crystal, symmetry, case, functional, remark, result
ilmenite-structured MgTiO3 (10−14) with a Nb (110) overlayer, -, -, ML-r2SCAN+rVV10 with HSE06 band edges, -, Ec − EF at the interface 0.8 eV
amorphous Te63Ba37 oxide, -, -, ML-r2SCAN with HSE06's shift, a learned potential made the glass; this method failed a lab check, predicted Tauc gap 3.8 eV
Na3YbSi2O7, #176, "indium at the silicon position, defect formation energy minimized over growth conditions", ML-r2SCAN with HSE06 band edges, further charges may be stable, formation energy (EF = Eg/2) 1.9 eV
Ca3Zn3As2P2, P21/m, -, ML-hybrid DFT (HSE06), -, predicted energy band gap 1.4 eV